formula & symmetry & theory & CBM effective mass [m0] \\
\hline
monoclinic ordered Sr0.0625Ca0.9375Bi2O4 & C2/m & ML-r2SCAN+rVV10 & 0.60 \\
trigonal CoLiS2 & P-3m1 & ML-r2SCAN meta-GGA & 0.78 \\
tetragonal ordered Mg2.5Cd2.5Si2Te0.5Se0.5S2 & I-4 & ML-r2SCAN+rVV10 & 0.222 \\
monoclinic AlCuO5P & P2_1/c & ML-r2SCAN meta-GGA & 24.4 \\
Ba8NaZr2GaSe8S6 & Cc & ML-r2SCAN+rVV10 & 1.21 \\
monoclinic C12H14N2 & P2_1 & ML-r2SCAN+rVV10 & 3.5 \\
triclinic H16N13Te2 & P-1 & ML-r2SCAN+rVV10 & 3.4 \\
monoclinic AuSbSrTe3 & P2_1/m & ML-r2SCAN+rVV10 & 0.249 \\